formula, symmetry, method, result
VSi12Sn3, "P4/mmm, no. 123", ML-DFT-r2SCAN, estimated bandgap 0.0 eV
S dissolved in Ta at 650 K, -, ML-DFT-r2SCAN, free energy of grain boundary segregation -2.3 eV